* interface of β-(Al₀.₇₅In₀.₂₅)₂O₃ with β-(Al₀.₆₂₅Ga₀.₃₇₅)₂O₃ (substrate: β-Al₀.₇₅In₀.₂₅GaO₃(001)): an ML model of a dielectric-dependent hybrid with spin–orbit coupling (remark: this method failed a lab check) band offset VBM(first layer) − VBM(second layer) 0.0 eV
* In₇SnGeAs₇S₃₂ (space group P1): ML-r2SCAN+rVV10 heat of formation -0.4 eV/atom
* PCoO(AsO₄) (space group P-1), (010)-oriented surface, from the bulk band edges: ML-r2SCAN+U E_vac − E_VBM 7.3 eV
* La₈YZrSi₂SnSb (space group Pm): ML-r2SCAN+rVV10 plasma energy ħω_p 1.6 eV
* TaC(100)/1L-InSe junction: ML-r2SCAN+rVV10 work of adhesion W_adh for rigid separation 0.6 J/m²
* Ba(110) on LaScO3(001) (orthorhombic perovskite structure): ML-r2SCAN+rVV10 with HSE06 band edges electron injection barrier 1.3 eV
* YNiPtO₄ (space group C2): ML-r2SCAN+U heat of formation -1.9 eV/atom
* Pt₅Cu₄Ga (space group Cmc2₁): ML-r2SCAN plasma energy ħω_p 5.1 eV
* amorphous Hf49Mg27Si24 oxide: ML-r2SCAN (remark: a learned potential made the glass) static relative permittivity 13
* amorphous SiO2/HfO2 with an oxide layer of 75% Gd and 25% Cs: ML-r2SCAN (remark: a learned potential made the glass; this method failed a lab check; the HfO2 is largely crystalline) threshold voltage shift -0.79 V
* interface of InGaAs (In fraction 0.3125) with In₀.₃₁₂₅Al₀.₆₈₇₅As₀.₄₃₇₅P₀.₅₆₂₅ (substrate: AlAs₀.₆₂₅Sb₀.₃₇₅(001)): ML-HSE06 with spin–orbit coupling (remark: this method failed a lab check) band offset VBM(first layer) − VBM(second layer) 0.5 eV
* Ba4Ti3Nb2O15 (space group R-3m), (01-12) surface: ML-r2SCAN E_vac − E_VBM 5.7 eV